ML estimates for known or invented materials.

ML-r²SCAN gives the Al host with O solute at T = 500 K a free energy of grain boundary segregation of -0.34 eV.
ML-r²SCAN gives Ni2CuAl (Fm-3m) a bare plasma frequency ωpl of 6.30 eV.
ML-r2SCAN+rVV10 predicts that tetragonal YSi2 (103)/orthorhombic LaScO3 (100) (remark: this method failed a lab check) has a work of separation W_sep of 1.29 J m⁻².
ML-r2SCAN, quasi-harmonic to first order gives tetragonal Sc2Bi (#129) a mean linear thermal expansion coefficient at room temperature from r2SCAN of 12.7 ×10⁻⁶ K⁻¹.